Learned estimates of DFT results for real and hypothetical materials (not first-principles results)

a (022̄1)-oriented RbNa₂PuBr₆ surface in R3 (from the bulk band edges) was studied in ML-r2SCAN+rVV10, where its ionization potential equals 5.3 eV.
Within ML-r2SCAN, a (110)-oriented ZrP₂O₇ surface in Pnnm (from the bulk band edges) is found to have an ionization potential of 9.7 eV.
a (001)-oriented La₃PuCo₁₀Te₂O₂₁ surface in I4̄m2 (from the bulk band edges) was studied in ML-HSE06, where its ionization potential equals 5.6 eV.
The (110) surface of Mg7HgTe8 in F-43m (from the bulk band edges) was studied in ML-HSE06, where its ionization potential equals 6.2 eV.